Surrogate-model predictions

Crystal; System; Functional; Binding energy Eb ((Al(C)–N(i))²⁻ from Al(C)⁻ + N(i)⁻, isolated defects minus complex) [eV]
4H-silicon carbide; Al(C)-N(i); ML-DFT-HSE06; -0.3